These calculated values have been blurred a little, so none is exact

crystal  case  theory  remark  energy barrier for three-dimensional migration [eV]
zinc-blende AlAs  interstitial phosphorus (P_i) diffusion, -1 charge state  approximate HSE06  -  0.35
zinc-blende GaAs  interstitial lithium (Li_i) diffusion, +1 charge state  approximate r2SCAN  -  0.59
ordered zinc-blende Si0.5Ge0.5  interstitial fluorine (F_i) diffusion, +1 charge state  approximate r2SCAN  At the lowest form or the saddle a carrier is only weakly bound, and spreads over much of the supercell  1.19